Output of a DFT surrogate for materials that may not exist (not first-principles results).

crystal & symmetry & system & method & remark & result \\
\hline
Gd3Hg5 & Cmcm & (111) surface & ML-RPBE & - & RPBE ΔE_ads(*H) -0.27 eV \\
La4N2Po3 & Pnma & - & ML-r²SCAN and r²SCAN+rVV10 & - & ε_inf 9.1 \\
FeCo & Pm-3m, no. 221 & V(Co)[0] center, Co-rich chemical potentials & ML-DFT (r2SCAN) & - & energy of formation 2.19 eV \\
Sr2MgAs2 & Cmc21 & Ge on As's site, in the growth that favours it most & ML-r²SCAN+rVV10 with HSE06 band edges & further charges may be stable & E_form (EF at midgap) 0.76 eV \\